Estimates, from a fitted model

# ML-estimated energy gap [eV]; ML-estimated θ_D [kelvins]; ML-estimated Vickers hardness H_V [GPa]; ML-estimated formation enthalpy [eV/atom]; ML-estimated volume per atom [Å³/atom]
Rb2BaP2Pb2O9 | 4.12, 253, 2.45, -2.37, 16.9
PrTiS3 (Pnma) | 0.38, 327, 3.54, -1.98, 20
Ba6Co(CN2)2N3 | 1.62, 229, 3.68, -0.83, 20
In2Bi3Se7F | 0.92, 177, 1.05, -0.62, 26
LiGe3O3 | 2.79, 347, 4.77, -1.44, 15.3
Sr4Mg3H14 | 3.64, 471, 3.89, -0.47, 12.2
CsPrV4O12 | 2.50, 308, 4.70, -2.64, 15.9
Gd2Ni0.8Co0.2MnO6 | 1.60, 429, 10.1, -2.80, 11.1
InAs0.46P0.54 | 0.89, 269, 4.30, -0.33, 26
BiP3(BaO4)3 | 4.01, 322, 3.84, -2.82, 15.4
hexagonal Pb0.8Cd0.2I2 (P6_3mc) | 2.51, 104, 0.54, -0.61, 40
Ca0.69Sr1.31ZnSO6 | 5.66, 413, 4.83, -2.55, 12.9
CsCoP3.9V0.1O12 | 2.98, 378, 6.7, -2.34, 14.3
K3Bi2F9 | 4.83, 259, 1.18, -2.69, 16.3
Hg2CdS3 | 1.32, 176, 0.85, -0.41, 25
Rb3Ga3Ge7Se20 | 2.28, 187, 2.75, -0.67, 28
Ag0.12Cu2.88AsSe4 | 0.66, 246, 2.10, -0.16, 22
In1.85Cu0.48Se2.52 | 1.00, 204, 1.89, -0.57, 27
Nd2Se2.99S0.01 | 1.92, 244, 2.76, -2.16, 26
Cu1.8Se0.02S0.98 | 2.21, 265, 0.95, -0.26, 15.3
Sb2Te0.94Se2.06 | 0.40, 184, 1.03, -0.25, 28
Na0.1Li1.9TeTiO6 | 3.56, 573, 5.8, -2.23, 10.4
BrCl3 | 2.70, 140, 0.451, -0.15, 29
SbF4NCl6 | 3.20, 148, 0.60, -0.84, 23